Estimates, from a fitted model

For each compound: ML-estimated lattice constant c [Å]; ML-estimated bulk modulus B [gigapascals]; ML-estimated thermal conductivity k [W/(m K)]
tetragonal Cr₀.₄Pt₅.₆P (P4/mmm, no. 123): 7.85, 241, 10.8
tetragonal ZrPtSb₃ (I4mm, no. 107): 11.50, 103, 6.2
tetragonal Ba₂PdO₂Br₂ (I4/mmm, no. 139): 17.16, 51, 1.93
AgGaSe1.8S0.2 (I-42d): 11.72, 53, 0.64
tetragonal Cs₅AgS₄Br₂O₁₂ (P4/mnc, no. 128): 10.30, 19.9, 0.74
hexagonal V₃Ir₅ (P6̄2m, no. 189): 4.818, 286, 17.7
LaOs2P2 (I4/mmm): 10.80, 121, 10.6
hexagonal TbIn₂Ni₉ (P6₃/mmc, no. 194): 9.39, 148, 11.8
tetragonal LuCrGe (P4/nmm, no. 129): 7.42, 94, 4.32
tetragonal CeOBr (P4/nmm, no. 129): 7.90, 52, 2.45
tetragonal PtMnCl₂O (P4₂/m, no. 84): 9.03, 42.5, 2.53